# A fitted model's guesses for materials that may not exist

## GaS (#194), substitutional N on the S site (N_{S})
ML-DD-RSH-CAM results
remark: further charges may be stable
charge-state transition level (-/0) referenced to the VBM: 1.0 eV

## BaGa(BO3)F2 (P63/m), S on F's site
ML-r2SCAN with HSE06 band edges results
remark: further charges may be stable
charge-state transition level (-/0) referenced to the VBM: 3.0 eV

## SrZrO3 (#221), Zr interstitial (Zr_{i})
ML-r2SCAN with HSE06 band edges results
remark: further charges may be stable
charge-state transition level (-/0) referenced to the VBM: 4.5 eV

## LaAg2VO5 (#140), missing vanadium atom (Va_{V})
ML-HSE06 results
remark: further charges may be stable
charge-state transition level (-/0) referenced to the VBM: 0.7 eV